Estimates, from a fitted model

Columns: ML-estimated index of refraction; ML-estimated total thermal conductivity [W/(cm K)]
AlBr4Tl is 1.8 0.00411
CaTa2.38Nb1.62O11 is 2.2 0.0216
Nd3Sc5Se12 is 3.2 0.0131
F7GaLaRb is 1.5 0.0139
beryllium ferrite (Pnma, orthorhombic) is 2.3 0.095
AgGe2KN2 is 2.5 0.0339
Cs2O12Sr2Te3 is 1.8 0.0145
Ca(NH3)2Cl2 is 1.6 0.0200
CuNa2O8S2 is 1.6 0.0272
Y0.31Ga0.69N is 2.4 0.079
Ag0.02Li0.98YF4 is 1.4 0.051
KTa0.87Nb0.13O3 is 2.2 0.074
Mn0.1568Ni0.8232Fe0.01Sn0.97Sc0.04B2O6 (R-3) is 1.9 0.082
Sc2W4O11 is 2.6 0.053
Ga2Ge3O12Sr3 is 1.8 0.0379
Cl6PbTl2 is 2.0 0.0052
FeGe3LiO8 is 1.9 0.0409
Ca0.35Sr0.33Ba0.32ClF is 1.6 0.0126
Zn0.9519Cd0.0501Te0.97Sb0.028 is 2.8 0.052
Ba2H4O10P2Zn is 1.7 0.0121
CdF4K2 (I4/mmm, tetragonal) is 1.4 0.0230
chalcopyrite GeMgP2 is 3.0 0.213
Lu0.3La3.7MnS6O is 2.5 0.0133
AuSe0.9Te0.1Cl7 is 2.1 0.0093